| Compound | Theory | n-type Schottky barrier height [eV] |
|---|---|---|
| lead (001) in contact with zinc tungstate (010) | ML-r2SCAN+rVV10 with HSE06 band edges | 0.5 |
| Cr(110) on YF3(010) (β-YF3 structure) | ML-r2SCAN+rVV10 with HSE06 band edges | 3.4 |
| barium (110) in contact with TiO2-terminated strontium titanate (001) | ML-r2SCAN+rVV10 with HSE06 band edges | -0.2 |
| Ba(110) on Zr-ended CaZrO3(010) (orthorhombic perovskite structure) | ML-r2SCAN+rVV10 with HSE06 band edges | 0.7 |
| Zn(0001) on HfO2(101) (tetragonal zirconia structure) | ML-r2SCAN+rVV10 with HSE06 band edges | 2.0 |
| hafnium (0001) in contact with lanthanum gallate (010) | ML-r2SCAN+rVV10 with HSE06 band edges | 1.8 |
| bismuth (0001) in contact with β-silicon nitride-structured silicon nitride (10−10) | ML-r2SCAN+rVV10 with HSE06 band edges | 3.5 |
| cadmium (0001) in contact with lanthanum scandate (010) | ML-r2SCAN+rVV10 with HSE06 band edges | 2.6 |
| magnesium (0001) in contact with strontium fluoride (111) | ML-r2SCAN+rVV10 with HSE06 band edges | 2.1 |
| titanium aluminide (101) in contact with sodium tantalate (120) | ML-r2SCAN+rVV10 with HSE06 band edges | -0.1 |
| Cu3Au (111) in contact with ceria (110) | ML-r2SCAN+rVV10 with HSE06 band edges | 1.0 |
| magnesium (0001) in contact with lanthanum scandate (010) | ML-r2SCAN+rVV10 with HSE06 band edges | 1.9 |
| AgMg(110) on Li2SiO3(100) (lithium metasilicate structure) | ML-r2SCAN+rVV10 with HSE06 band edges | 2.4 |
| copper (001) in contact with lithium niobate (11−20) | ML-r2SCAN+rVV10 with HSE06 band edges | 0.8 |
| CuAu (101) in contact with sodium chloride (001) | ML-r2SCAN+rVV10 with HSE06 band edges | 3.2 |
| Pt(001) on TiO2(001) (anatase structure) | ML-r2SCAN+rVV10 with HSE06 band edges | 0.7 |
| platinum (111) in contact with potassium bromide (001) | ML-r2SCAN+rVV10 with HSE06 band edges | 3.1 |
| tin (100) in contact with Hf-terminated strontium hafnate (010) | ML-r2SCAN+rVV10 with HSE06 band edges | 2.3 |
| magnesium (0001) in contact with barium oxide (110) | ML-r2SCAN+rVV10 with HSE06 band edges | 0.0 |
| iridium (111) in contact with calcium tungstate (112) | ML-r2SCAN+rVV10 with HSE06 band edges | 1.9 |
| titanium (0001) in contact with Sr-terminated strontium stannate (010) | ML-r2SCAN+rVV10 with HSE06 band edges | -0.2 |
| AgMg(110) on Nb2O5(111) (B-type pentoxide structure) | ML-r2SCAN+rVV10 with HSE06 band edges | 0.4 |
| gold (111) in contact with vanadium pentoxide (001) | ML-r2SCAN+rVV10 with HSE06 band edges | 0.5 |
| titanium (0001) in contact with Li-terminated lithium aluminate (101) | ML-r2SCAN+rVV10 with HSE06 band edges | 1.4 |